Properties predicted by machine learning for materials that may not exist (not simulated directly).

Crystal  Symmetry  Functional  Result
InMgScU  Pmmm  ML-DFT-r2SCAN  reflectivity for light of wavelength 633 nm 56.5 %
M-NbNdO₄  -  ML-DFT-r2SCAN  wavenumber ν̃ of the most intense IR line 623 cm^-1